These calculated values have been blurred a little, so none is exact

{"formula": "baddeleyite (ZrO2)", "case": "vacancy-scandium pair (V_{O}–Sc_{Zr})", "xc": "approximate HSE06 hybrid DFT", "E_bind (Sc_{Zr} (q = -1) + V_{O} (q = +2) -> (Sc_{Zr}-V_{O}) (q = +1), energy cost of separating the pair) [eV]": 0.52}
{"formula": "monoclinic HfZrO4", "sg": "Pc, monoclinic", "case": "scandium-fluorine pair (Sc_{Hf}–F_{O}), an ordered alloy", "xc": "approximate HSE06 hybrid DFT", "E_bind (F_{O} (q = +1) + Sc_{Hf} (q = 0) -> (F_{O}-Sc_{Hf}) (q = +1), energy cost of separating the pair) [eV]": 0.27}
{"formula": "sapphire (Al2O3)", "case": "zinc-hafnium pair (Zn_{Al}–Hf_{Al})", "xc": "approximate HSE06 hybrid DFT", "E_bind (Hf_{Al} (q = +1) + Zn_{Al} (q = 0) -> (Hf_{Al}-Zn_{Al}) (q = +1), energy cost of separating the pair) [eV]": -0.1}
{"formula": "AlN", "case": "nitrogen-zirconium pair (N_{i}–Zr_{Al})", "xc": "approximate HSE06 hybrid DFT", "E_bind (neutral defects, energy cost of separating the pair) [eV]": 3.41}
{"formula": "h-BN", "case": "nitrogen-aluminum pair (N_{B}–Al_{B})", "xc": "approximate HSE06 hybrid DFT", "E_bind (neutral defects, energy cost of separating the pair) [eV]": -0.23}
{"formula": "monoclinic Ga2O3", "case": "hafnium-hafnium pair (Hf_{Ga}–Hf_{Ga})", "xc": "approximate HSE06 hybrid DFT", "E_bind (neutral defects, energy cost of separating the pair) [eV]": -0.54}
{"formula": "ZnO", "case": "lithium-fluorine pair (Li_{Zn}–F_{O})", "xc": "approximate HSE06 hybrid DFT", "remark": "a level of Li_Zn(0) may be missing; Li_Zn probably holds its hole too weakly here", "E_bind (p-type limit, EF = Ev, energy cost of separating the pair) [eV]": 1.02}
{"formula": "HfSiO4", "sg": "I41/amd", "case": "Al on Si's site next to B on Si's site", "xc": "approximate HSE06 hybrid DFT", "remark": "Al_Si–B_Si can rearrange into a lower defect", "E_bind (Al_{Si} (q = -1) + B_{Si} (q = -1) -> (Al_{Si}-B_{Si}) (q = -2), energy cost of separating the pair) [eV]": 0.19}
{"formula": "hexagonal La2O3", "case": "hydrogen-vacancy pair (H_{i}–V_{O})", "xc": "approximate HSE06 hybrid DFT", "E_bind (V_{O} (q = +2) + H_{i} (q = +1) -> (V_{O}-H_{i}) (q = +3), energy cost of separating the pair) [eV]": -0.44}
{"formula": "MgO", "case": "nitrogen-lithium pair (N_{O}–Li_{Mg})", "xc": "approximate HSE06 hybrid DFT", "E_bind (neutral defects, energy cost of separating the pair) [eV]": 1.27}
{"formula": "monoclinic HfO2", "case": "sulfur-nitrogen pair (S_{O}–N_{O})", "xc": "approximate HSE06 hybrid DFT", "remark": "N_O–S_O(+5) may not be converged; the host may rearrange around N_O(+3); a level of N_O–S_O may be missing", "E_bind (N_{O} (q = +3) + S_{O} (q = +2) -> (N_{O}-S_{O}) (q = +5), energy cost of separating the pair) [eV]": 2.23}
{"formula": "GaN", "case": "vacancy-scandium pair (V_{Ga}–Sc_{Ga})", "xc": "approximate HSE06 hybrid DFT", "remark": "Sc_Ga–v_Ga can rearrange into a lower defect", "E_bind (Sc_{Ga} (q = 0) + V_{Ga} (q = 0) -> (Sc_{Ga}-V_{Ga}) (q = 0), energy cost of separating the pair) [eV]": 0.04}
{"formula": "α-SnO", "sg": "P4/nmm, tetragonal", "case": "nitrogen-indium pair (N_{O}–In_{Sn})", "xc": "approximate HSE06 hybrid DFT", "E_bind (neutral defects, energy cost of separating the pair) [eV]": 0.32}
{"formula": "rhombohedral LaAlO3", "sg": "R-3c, rhombohedral", "case": "vacancy-silicon pair (V_{O}–Si_{Al})", "xc": "approximate HSE06 hybrid DFT", "E_bind (Si_{Al} (q = +1) + V_{O} (q = +1) -> (Si_{Al}-V_{O}) (q = +2), energy cost of separating the pair) [eV]": 0.08}
{"formula": "Si", "case": "manganese-gallium pair (Mn_{i}–Ga_{Si})", "xc": "approximate HSE06 hybrid DFT", "E_bind (Ga_{Si} (q = -1) + Mn_{i} (q = +2) -> (Ga_{Si}-Mn_{i}) (q = +1), energy cost of separating the pair) [eV]": 1.19}
{"formula": "4H-SiC", "sg": "P63mc", "case": "Sc on Si's site next to a vacancy of C", "xc": "approximate HSE06 hybrid DFT", "E_bind (EF = Ev + Eg/2, energy cost of separating the pair) [eV]": 2.23}
{"formula": "2H-WSe2", "case": "vacancy-molybdenum pair (V_{Se}–Mo_{W})", "xc": "approximate HSE06 hybrid DFT", "E_bind (Mo_{W} (q = 0) + V_{Se} (q = -1) -> (Mo_{W}-V_{Se}) (q = -1), energy cost of separating the pair) [eV]": -0.31}
{"formula": "bixbyite In2O3", "case": "fluorine-fluorine pair (F_{i}–F_{O})", "xc": "approximate HSE06 hybrid DFT", "remark": "F_i can rearrange into a lower defect", "E_bind (EF = Ev + Eg/2, energy cost of separating the pair) [eV]": 0.49}
{"formula": "low quartz (SiO2)", "case": "gallium-gallium pair (Ga_{Si}–Ga_{Si})", "xc": "approximate HSE06 hybrid DFT", "remark": "the host may rearrange around Ga_Si–Ga_Si(+1)", "E_bind (Ga_{Si} (q = 0) + Ga_{Si} (q = +1) -> (Ga_{Si}-Ga_{Si}) (q = +1), energy cost of separating the pair) [eV]": 0.97}
{"formula": "ZnSe", "case": "lithium-aluminum pair (Li_{Zn}–Al_{Zn})", "xc": "approximate HSE06 hybrid DFT", "E_bind (Al_{Zn} (q = +1) + Li_{Zn} (q = -1) -> (Al_{Zn}-Li_{Zn}) (q = 0), energy cost of separating the pair) [eV]": 0.78}
{"formula": "zinc-blende ZnS", "sg": "F-43m", "case": "Ag on Zn's site next to a vacancy of Zn", "xc": "approximate HSE06 hybrid DFT", "remark": "Ag_Zn–v_Zn(+1) can rearrange into a lower defect; the host may rearrange around Ag_Zn–v_Zn(+1); Ag_Zn–v_Zn can rearrange into a lower defect; the host may rearrange around v_Zn(+1)", "E_bind (Ag_{Zn} (q = 0) + V_{Zn} (q = +1) -> (Ag_{Zn}-V_{Zn}) (q = +1), energy cost of separating the pair) [eV]": 0.35}
{"formula": "tetragonal GeO2", "case": "vacancy-silicon pair (V_{O}–Si_{Ge})", "xc": "approximate HSE06 hybrid DFT", "E_bind (Si_{Ge} (q = 0) + V_{O} (q = +2) -> (Si_{Ge}-V_{O}) (q = +2), energy cost of separating the pair) [eV]": 0.29}
{"formula": "diamond (C)", "case": "sulfur-oxygen pair (S_{C}–O_{C})", "xc": "approximate HSE06 hybrid DFT", "E_bind (O_{C} (q = 0) + S_{C} (q = +2) -> (O_{C}-S_{C}) (q = +2), energy cost of separating the pair) [eV]": 3.06}
{"formula": "GaAs", "case": "vacancy-silicon pair (V_{As}–Si_{As})", "xc": "approximate HSE06 hybrid DFT", "remark": "v_As can rearrange into a lower defect", "E_bind (neutral defects, energy cost of separating the pair) [eV]": 1.29}
{"formula": "GaP", "case": "silicon-magnesium pair (Si_{Ga}–Mg_{Ga})", "xc": "approximate HSE06 hybrid DFT", "E_bind (Mg_{Ga} (q = -1) + Si_{Ga} (q = +1) -> (Mg_{Ga}-Si_{Ga}) (q = 0), energy cost of separating the pair) [eV]": 0.76}